Estimates, from a fitted model

For each compound: ML-estimated C_11 [GPa]; ML-estimated melting point T_m [K]; ML-estimated formation enthalpy per atom [eV atom⁻¹]
Dy$_{0.53}$Mo$_{0.47}$ | 141, 1557, 0.03
K$_{9}$Y$_{3}$SnF$_{20}$ | 64, 1090, -3.42
LuSbO4 | 304, 2040, -2.67
Pt$_{3}$ZnNa$_{6}$O$_{10}$ [R$\bar{3}$] | 180, 1294, -1.38
Tl3Se3Sb | 30.5, 624, -0.35
Fe$_{0.25}$Mn$_{0.75}$Ni$_{3}$ | 225, 1595, -0.15
Li$_{0.9}$Si$_{0.1}$ | 28.8, 618, -0.09
K3Ce3MnS8 | 76, 1422, -1.95
Te0.9975B0.0025 | 32.3, 695, -0.02
In$_{3}$HfPd$_{3}$ | 188, 1439, -0.65
HoNi2Ge2C | 230, 1501, -0.50
Li$_{3}$AsSe$_{3}$ | 37.8, 811, -0.94
Fe$_{0.38}$Ni$_{0.62}$ | 237, 1646, -0.08
SbBr$_{5}$ | 11.4, 317, -0.47
Mn$_{1.944}$Zn$_{0.486}$Fe$_{0.47}$Ca$_{0.12}$Al$_{1.98}$Si$_{3}$O$_{12}$ | 311, 1669, -2.92
TbTi0.92Nb0.08O3 | 301, 2325, -3.57
La$_{2}$Al | 62, 1156, -0.32
Mo$_{3}$Sb$_{3.61}$Te$_{3.39}$ | 168, 1443, -0.23
BiS | 78, 959, -0.30
PbP2O7 | 114, 1150, -2.01
Na$_{2}$PdBr$_{6}$ | 21.9, 596, -0.99
Ge(WO$_{4}$)$_{2}$ [P2$_{1}$3] | 128, 1399, -2.11
Ho$_{0.9}$Y$_{0.1}$Ni$_{2}$B$_{2}$C | 288, 2030, -0.51